Surrogate-model predictions

{"formula": "Bi2Ir2O7(111)/TiAl(101)", "xc": "ML-predicted r²SCAN+rVV10", "work of separation [J/m²]": 4.23}
{"formula": "NdB6(111)/CaPdF6(11-20)", "xc": "ML-predicted r²SCAN+rVV10", "remark": "this method failed a lab check: work of separation", "work of separation [J/m²]": 2.69}
{"formula": "Ti(10-10)/WSi2(101)", "xc": "ML-predicted r²SCAN+rVV10", "work of separation [J/m²]": 4.46}
{"formula": "anti-anatase-structured Mo2N(101)–Sb(0001) interface", "xc": "ML-predicted r²SCAN+rVV10", "remark": "this method has passed no lab check, and failed one on pairs that react", "work of separation [J/m²]": 1.49}
{"formula": "Sb(0001)/VH2(111)", "xc": "ML-predicted r²SCAN+rVV10", "work of separation [J/m²]": 0.69}
{"formula": "Pm-3m FeNi3(111) on Fd-3m C(111)", "xc": "ML-predicted r²SCAN+rVV10", "remark": "this method failed a lab check: work of separation", "work of separation [J/m²]": 5.05}
{"formula": "NiBr2(0001)/AlN(10-10)", "xc": "ML-predicted r²SCAN+rVV10", "work of separation [J/m²]": 0.36}
{"formula": "YScO3(001)/NdGaO3(001)", "xc": "ML-predicted r²SCAN+rVV10", "work of separation [J/m²]": 3.22}
{"formula": "AuSn(0001)/TiN(100)", "xc": "ML-predicted r²SCAN+rVV10", "work of separation [J/m²]": 1.26}
{"formula": "PtSb(10-11)/SrPd5(11-21)", "xc": "ML-predicted r²SCAN+rVV10", "work of separation [J/m²]": 2.59}
{"formula": "Ag(100)/Nb5Te4(110)", "xc": "ML-predicted r²SCAN+rVV10", "work of separation [J/m²]": 1.09}
{"formula": "P21212 As2SO6(001) on P63/mmc BaNiO3(10-10)", "xc": "ML-predicted r²SCAN+rVV10", "work of separation [J/m²]": 0.52}
{"formula": "BaCu4S3(011)/ZnSe(110)", "xc": "ML-predicted r²SCAN+rVV10", "work of separation [J/m²]": 0.63}
{"formula": "LaPt2(111)/TaSi2(0001)", "xc": "ML-predicted r²SCAN+rVV10", "work of separation [J/m²]": 3.27}
{"formula": "MgAg(111)/CsICl2(01-12)", "xc": "ML-predicted r²SCAN+rVV10", "remark": "this method failed a lab check: work of separation", "work of separation [J/m²]": 1.82}
{"formula": "Pd2Si(0001)/SrPd5(0001)", "xc": "ML-predicted r²SCAN+rVV10", "work of separation [J/m²]": 3.83}
{"formula": "P41212 Ti5Si4(001) on Cmcm VB(010)", "xc": "ML-predicted r²SCAN+rVV10", "work of separation [J/m²]": 4.82}
{"formula": "KLaTe2(10-14)/MgGeAs2(110)", "xc": "ML-predicted r²SCAN+rVV10", "work of separation [J/m²]": 0.46}
{"formula": "TiO2(101) (anatase type)–Al(001) interface", "xc": "ML-predicted r²SCAN+rVV10", "remark": "this method failed a lab check: a work of adhesion's change between two substrates", "work of separation [J/m²]": 1.01}
{"formula": "Pm-3m SrMg(100) on Fm-3m ScS(100)", "xc": "ML-predicted r²SCAN+rVV10", "work of separation [J/m²]": 0.86}
{"formula": "TaP(103)/Zr2InN(10-10)", "xc": "ML-predicted r²SCAN+rVV10", "work of separation [J/m²]": 2.24}
{"formula": "Fe3Al(100)/Sb2Se3(101)", "xc": "ML-predicted r²SCAN+rVV10", "remark": "this method failed a lab check: work of separation", "work of separation [J/m²]": 2.36}
{"formula": "Cu3Au(111)/Ta5N6(0001)", "xc": "ML-predicted r²SCAN+rVV10", "work of separation [J/m²]": 2.69}
{"formula": "Li(100)/Ca3SnO(100)", "xc": "ML-predicted r²SCAN+rVV10", "remark": "this method failed a lab check: work of separation", "work of separation [J/m²]": 0.89}